Estimated by a model fitted to DFT

## CrB (021) (Cmcm) on TiSb2 (110) (I4/mcm)
surrogate r2SCAN+rVV10 results
interface separation energy: 3.6 J m-2

## PtCoO2 (0001) (R-3m) on Nb (110) (Im-3m)
surrogate r2SCAN+rVV10 results
interface separation energy: 6.79 J m-2

## LaMg3 (111) (Fm-3m) on Sr3P2O8 (0001) (R-3m)
surrogate r2SCAN+rVV10 results
remark: this method failed a lab check: work of separation
interface separation energy: 1.03 J m-2

## R-3m CaCN2(01-12) on I-42d CuPN2(110)
surrogate r2SCAN+rVV10 results
interface separation energy: 0.98 J m-2

## Pt3Te4 (0001) (R-3m) on ScAl3 (100) (Pm-3m)
surrogate r2SCAN+rVV10 results
interface separation energy: 1.19 J m-2

## P-6m2 WN(10-12) on P63/mmc Hf(0001)
surrogate r2SCAN+rVV10 results
interface separation energy: 5.44 J m-2

## Cu (111) (Fm-3m) on MoO2 (101) (P42/mnm)
surrogate r2SCAN+rVV10 results
interface separation energy: 1.7 J m-2

## Ag (111) (Fm-3m) on KF (100) (Fm-3m)
surrogate r2SCAN+rVV10 results
remark: this method failed a lab check: work of separation
interface separation energy: 0.32 J m-2

## CoAl(110) on BaO-ended BaTiO3(001) (cubic perovskite structure)
surrogate r2SCAN+rVV10 results
remark: this method failed a lab check: a work of adhesion's change between two substrates
work of interfacial separation per unit area: 0.81 J m-2

## Cu3Au (111) on a Ga2O3 (11−20) (corundum structure) substrate
surrogate r2SCAN+rVV10 results
remark: this method failed a lab check: a work of adhesion's change between two substrates
work of interfacial separation per unit area: 1.17 J m-2

## Y2BiO2 (103) (I4/mmm) on V2GaC (0001) (P63/mmc)
surrogate r2SCAN+rVV10 results
interface separation energy: 2.61 J m-2

## CoSi (111) (P213) on TaNi2 (112) (I4/mmm)
surrogate r2SCAN+rVV10 results
interface separation energy: 4.66 J m-2

## ThOTe (001) (P4/nmm) on Ba2ZrO4 (001) (I4/mmm)
surrogate r2SCAN+rVV10 results
interface separation energy: 0.39 J m-2

## Pm (0001) (P63/mmc) on TiRe (100) (Pm-3m)
surrogate r2SCAN+rVV10 results
interface separation energy: 3.77 J m-2

## TaRu (110) (P4/mmm) on YMg (111) (Pm-3m)
surrogate r2SCAN+rVV10 results
interface separation energy: 2.87 J m-2

## VN (100) (Fm-3m) on NdZn (110) (Pm-3m)
surrogate r2SCAN+rVV10 results
interface separation energy: 1.96 J m-2

## ScS (100) (Fm-3m) on Co3O4 (100) (Fd-3m)
surrogate r2SCAN+rVV10 results
remark: this method failed a lab check: work of separation
interface separation energy: 3.81 J m-2

## Pnma Cd2GeAs4(100) on R-3m KNdS2(0001)
surrogate r2SCAN+rVV10 results
interface separation energy: 0.39 J m-2

## HoMg (100) (Pm-3m) on NaF (100) (Fm-3m)
surrogate r2SCAN+rVV10 results
remark: this method failed a lab check: work of separation
interface separation energy: 0.56 J m-2

## HfTe2 (0001) (P-3m1) on Ga2O3 (10-11) (R-3c)
surrogate r2SCAN+rVV10 results
remark: this method failed a lab check: work of separation
interface separation energy: 0.4 J m-2

## VN (100) (Fm-3m) on LaOS (110) (Cmce)
surrogate r2SCAN+rVV10 results
remark: this method failed a lab check: work of separation
interface separation energy: 0.83 J m-2

## TiSi (110) (Pnma) on HgCdO2 (100) (C2/m)
surrogate r2SCAN+rVV10 results
remark: this method failed a lab check: work of separation
interface separation energy: 2.51 J m-2

## ZrSi (001) (Cmcm) on BiF3 (101) (Pnma)
surrogate r2SCAN+rVV10 results
remark: this method failed a lab check: work of separation
interface separation energy: 1.75 J m-2

## Pd2Si (11-21) (P-62m) on LaCu2 (0001) (P6/mmm)
surrogate r2SCAN+rVV10 results
interface separation energy: 2.67 J m-2

## ThTe (110) (Pm-3m) on La4Ti3O12 (10-14) (R-3)
surrogate r2SCAN+rVV10 results
remark: this method failed a lab check: work of separation
interface separation energy: 1.6 J m-2

## Au (100) (Fm-3m) on Ru (10-10) (P63/mmc)
surrogate r2SCAN+rVV10 results
interface separation energy: 3.33 J m-2

## CrSi2 (10-10) (P6222) on ZrO2 (110) (Pca21)
surrogate r2SCAN+rVV10 results
interface separation energy: 2.15 J m-2

## Cu6Sn5 (110) (C2/c) on PbTiO3 (100) (P4mm)
surrogate r2SCAN+rVV10 results
remark: this method failed a lab check: work of separation
interface separation energy: 0.9 J m-2

## In (001) (I4/mmm) on CoSi2 (111) (Fm-3m)
surrogate r2SCAN+rVV10 results
interface separation energy: 1.79 J m-2

## Cu (100) (Fm-3m) on CuCl (100) (F-43m)
surrogate r2SCAN+rVV10 results
remark: this method failed a lab check: work of separation
interface separation energy: 1.28 J m-2

## BaPdS2 (010) (Cmcm) on ScAl3N4 (010) (Cm) [wurtzite (11-20)]
surrogate r2SCAN+rVV10 results
interface separation energy: 0.83 J m-2

## Bi (0001) on a CaWO4 (112) (scheelite structure) substrate
surrogate r2SCAN+rVV10 results
remark: this method failed a lab check: a work of adhesion's change between two substrates
work of interfacial separation per unit area: 0.36 J m-2